# Neural-network predictions for materials that may not exist

With ML-r2SCAN+rVV10 with HSE06 band edges, we obtain for R-3m BaNiF6(11-20) on I-42m Zr3GeO8(001) a valence offset (film less substrate) of -2.17 eV.
Calculations on ZnO (10-10) (P63mc) covered by BaMg2Sb2 (0001) (P-3m1) with ML-r2SCAN+rVV10 with HSE06 band edges yield a valence offset (film less substrate) of 2.31 eV.
Calculations on Ia-3 AgSbF6(110) on P21/m Zn3Mo2O9(10-2) with ML-r2SCAN+rVV10 with HSE06 band edges yield a valence offset (film less substrate) of -0.32 eV.
Calculations on SnSe2 (0001) (P-3m1) covered by CaSe (100) (Fm-3m) with ML-r2SCAN+rVV10 with HSE06 band edges yield a valence offset (film less substrate) of 0.93 eV.
With ML-r2SCAN+rVV10 with HSE06 band edges, we obtain for KPrS2 (10-14) (R-3m) covered by InP (100) (F-43m) (remark: 4f levels left out) a valence offset (film less substrate) of 1.40 eV.
With ML-r2SCAN+rVV10 with HSE06 band edges, we obtain for R-3c Al2O3(01-12) on R-3m CdCl2(0001) a valence offset (film less substrate) of 0.90 eV.
Calculations on NiF2 (100) (P42/mnm) covered by RuP2 (101) (Pnnm) with ML-r2SCAN+rVV10 with HSE06 band edges yield a valence offset (film less substrate) of 2.91 eV.
Calculations on CuGaS2 (110) (I-42d) covered by CaGa2As2 (10-14) (R-3m) with ML-r2SCAN+rVV10 with HSE06 band edges yield a valence offset (film less substrate) of 1.69 eV.